According to ML-r2SCAN, the (112̄0) surface of Sr₆PN₂ (R3̄) has a surface energy of 0.45 J m-2. At the ML-r2SCAN+U level, barium ytterbium cobalt oxide (Ba₂YbCoO₅) (Cmc2₁) shows an electron effective mass of 45 m0. At the ML-r2SCAN+rVV10 level, C₇H₉GaZr₂O₂ (P1̄) shows an electron effective mass of 5.8 m0. According to ML-r2SCAN+rVV10, gallium iridium oxide (GaIrO₃) (P2₁/m) has an estimated Eg of 1.21 eV. According to ML-r2SCAN, Nb and Co on each other's sites in TiNb8Co32Cu7 (P63/m) (charge: 0) has a formation energy of a close antisite pair of 0.93 eV. According to ML-HSE06 + SOC, the ZnTe/HgₓZn₁₋ₓTe (x = 0.1875) heterojunction, pseudomorphic on MgTe(001) (remark: this method failed a lab check) has a valence band lineup (first layer measured from the second layer) of -0.08 eV. According to ML-r2SCAN, titanium platinum oxide (TiPtO₂) (Cmmm) has an estimated Eg of 0.00 eV. At the ML-r2SCAN level, Hf(SeO₄)₂ (Pnma) shows an estimated Eg of 4.14 eV. According to ML-r2SCAN, Fe3RuC2 (Pmn21) has a shear modulus of 100 GPa. According to ML-r2SCAN+rVV10 with HSE06 band edges, the single-layer phosphorene/AuIn₂ (111) interface (remark: this method failed a lab check) has an n-SBH of 0.37 eV. At the ML-r2SCAN+rVV10 level, P42/mnm IrO2(100) on P42/mnm SnO2(110), fit 2 (remark: this method failed a lab check) shows a work of separation (WoS) of 1.99 J m-2. According to ML-PBE0, Zr₂O₃F₂ (P1̄) has an E_f of -3.71 eV per atom.